Estimated by a model fitted to DFT

β-W (111) on a fcc Ni (100) substrate was studied in ML-r2SCAN+rVV10, where its work of separation equals 5 J m⁻².
Within ML-r2SCAN+rVV10, cubic Na2Se (111) on an orthorhombic Sr2PdO3 (001) substrate is found to have a work of separation of 0.69 J m⁻².
Within ML-r2SCAN+rVV10, MAX-phase Zr2InN (0001) on a rhombohedral RbSmS2 (0001) substrate (remark: this method failed a lab check: work of separation) is found to have a work of separation of 0.41 J m⁻².
Within ML-r2SCAN+rVV10, the Ga (010)/cubic perovskite-type KTaO3 (110) interface (remark: this method failed a lab check: a work of adhesion's change between two substrates) is found to have a work of separation of 0.76 J m⁻².
tetragonal V3B2 (100) on a palmierite-type Ba3V2O8 (01-15) substrate was studied in ML-r2SCAN+rVV10 (remark: this method failed a lab check: work of separation), where its work of separation equals 2.16 J m⁻².
Within ML-r2SCAN+rVV10, hexagonal CdSe (11-20) on an orthorhombic ZnSiN2 (010) substrate is found to have a work of separation of 0.87 J m⁻².
the Al (001)/rutile-type OsO2 (110) interface was studied in ML-r2SCAN+rVV10 (remark: this method has passed no lab check, and failed one on pairs that react), where its work of separation equals 3.09 J m⁻².
Within ML-r2SCAN+rVV10, cubic TaC (100) on a tetragonal K2PdCl4 (201) substrate (remark: this method failed a lab check: work of separation) is found to have a work of separation of 0.52 J m⁻².
Within ML-r2SCAN+rVV10, TiSi2 (001) [Cmcm] on a hexagonal Co (0001) substrate is found to have a work of separation of 3.99 J m⁻².
Within ML-r2SCAN+rVV10, cubic YMg (110) on a pyrite-type PdSb2 (110) substrate is found to have a work of separation of 2.7 J m⁻².
bcc Ta (111) on a cubic LaRu2 (111) substrate was studied in ML-r2SCAN+rVV10, where its work of separation equals 3.61 J m⁻².
CsCl-type YbIn (111) on a cubic KCl (100) substrate was studied in ML-r2SCAN+rVV10 (remark: this method failed a lab check: work of separation), where its work of separation equals 0.43 J m⁻².
Within ML-r2SCAN+rVV10, Fm-3m LaS(100) on Fd-3m Ge(111) (remark: this method failed a lab check: work of separation) is found to have a work of separation of 1.72 J m⁻².
tetragonal ZrH2 (101) on a monoclinic Ga4GeO8 (20-1) substrate was studied in ML-r2SCAN+rVV10 (remark: this method failed a lab check: work of separation), where its work of separation equals 1.13 J m⁻².
Within ML-r2SCAN+rVV10, orthorhombic BaAg2 (011) on a tetragonal HfO2 (001) substrate (remark: this method failed a lab check: work of separation) is found to have a work of separation of 0.93 J m⁻².
Within ML-r2SCAN+rVV10, rock-salt LaBi (100) on a cubic ScPd3 (111) substrate is found to have a work of separation of 2.02 J m⁻².
orthorhombic P2O5 (100) on a rhombohedral AlF3 (10-14) substrate was studied in ML-r2SCAN+rVV10, where its work of separation equals 0.84 J m⁻².
fcc Cu (110) on an orthorhombic ZnSb (010) substrate was studied in ML-r2SCAN+rVV10 (remark: this method failed a lab check: work of separation), where its work of separation equals 1.94 J m⁻².
fcc Cu (110) on an orthorhombic Ag3Sn (001) substrate was studied in ML-r2SCAN+rVV10, where its work of separation equals 2.27 J m⁻².
Within ML-r2SCAN+rVV10, monoclinic As2Se3 (010) on a cubic CuI (110) substrate is found to have a work of separation of 0.33 J m⁻².
Within ML-r2SCAN+rVV10, CsCl-type NdCd (111) on a monoclinic MoO2 (010) substrate is found to have a work of separation of 3.26 J m⁻².
Within ML-r2SCAN+rVV10, Fd-3m ZrMo2(111) on P-3m1 CaMg2Sb2(0001) (remark: this method failed a lab check: work of separation) is found to have a work of separation of 2.38 J m⁻².
Within ML-r2SCAN+rVV10, cubic ScPd3 (100) on a monoclinic Y2S3 (10-1) substrate (remark: this method failed a lab check: work of separation) is found to have a work of separation of 1.23 J m⁻².
tetragonal PdHg (101) on a trigonal HfSe2 (0001) substrate was studied in ML-r2SCAN+rVV10 (remark: this method failed a lab check: work of separation), where its work of separation equals 0.54 J m⁻².
Within ML-r2SCAN+rVV10, rhombohedral Bi (0001) on a cubic Ti2C (111) substrate is found to have a work of separation of 2.15 J m⁻².
cubic HfW2 (100) on a tetragonal Cu2ZnGeSe4 (001) substrate was studied in ML-r2SCAN+rVV10 (remark: this method failed a lab check: work of separation), where its work of separation equals 3.35 J m⁻².
Within ML-r2SCAN+rVV10, pyrochlore Bi2Ru2O7 (100) on a CdSb-type ZnAs (100) substrate (remark: this method failed a lab check: work of separation) is found to have a work of separation of 1 J m⁻².
hexagonal Tb (10-11) on a cubic TaN (100) substrate was studied in ML-r2SCAN+rVV10, where its work of separation equals 2.83 J m⁻².
orthorhombic PtSi (101) on a MAX-phase Ti2GaN (0001) substrate was studied in ML-r2SCAN+rVV10, where its work of separation equals 4.6 J m⁻².
Fm-3m Rb2Se(111) on R-3c Al2O3(0001) was studied in ML-r2SCAN+rVV10, where its work of separation equals 0.97 J m⁻².
Within ML-r2SCAN+rVV10, Cmcm TaB(010) on R-3 Mo3Te4(10-11) is found to have a work of separation of 2.8 J m⁻².
rhombohedral PdCoO2 (01-15) on a cubic ScAl3 (100) substrate was studied in ML-r2SCAN+rVV10, where its work of separation equals 3.93 J m⁻².